Learned estimates of DFT results for real and hypothetical materials:

La9H20Cl2O4Ti (P-1, no. 2) / ML-r2SCAN+rVV10 shifted to the HSE06 gap / 589 nm birefringence 0.10
K2ReO3 (potassium rhenium oxide) (P6_3/mcm, no. 193) / ML-r2SCAN meta-GGA / zero-point vibrational energy 52 meV atom⁻¹
SrCe14Si7Ge9 (P1, no. 1) / ML-r2SCAN meta-GGA / ε2^inter(2 eV) 17
SiGe2Mo6O24 (P-3m1, no. 164) / ML-HSE06 hybrid DFT / sub-gap reflectivity R 0.10
ordered LaI2.5Cl0.5 (Pm, no. 6) / ML-r2SCAN+rVV10 shifted to the HSE06 gap / α at 589 nm (direct transitions only) 0 per μm
SrCa6MgZr2Ga3 (P1) / ML-r2SCAN meta-GGA / electronic DOS at the Fermi energy 0.51 per eV per atom
LaAlInCoPbS3 (I-4m2, no. 119) / ML-r2SCAN meta-GGA / ε2^inter(3 eV) 10
CaLaAlTiO6 (Pc, no. 7) / ML-r2SCAN meta-GGA / estimated smallest direct gap including spin–orbit coupling (SOC) 3.6 eV
YGe on GaP(001) / ML-r2SCAN with HSE06 band edges (remark: this method failed a lab check) / EF − Ev at the interface 1.4 eV
LaMnZn12SbRu2 (I4/mmm, no. 139) / ML-r2SCAN meta-GGA / largest local moment 3.7 μ_B
TeO2(100) [P4_12_12]/LiCl(100) [Fm-3m] stack / ML-r2SCAN+rVV10 / dipole potential step across the interface -0.7 eV
intermetallic TaFeCo5Ga (P4/mmm, no. 123) / ML-r2SCAN meta-GGA / E_coh 5.0 eV atom⁻¹
Ti4AlC2Bi (P-6m2, no. 187) / ML-r2SCAN meta-GGA / estimated SOC-corrected band gap 0.0 eV
BaCoAs3 (barium cobalt arsenide) (I4mm, no. 107) / ML-r2SCAN meta-GGA / estimated SOC-corrected band gap 0.0 eV
Hf2(CN2)N2 (P-3m1, no. 164), Nb_Hf / ML-DD-RSH-CAM (remark: further charges may be stable) / acceptor level (0/−) below Ec 0.7 eV
Y2Mo3S12 (yttrium molybdenum sulfide) (P-42_1m, no. 113) / ML-r2SCAN meta-GGA / highest shear-mode piezoelectric charge coefficient 7 pC/N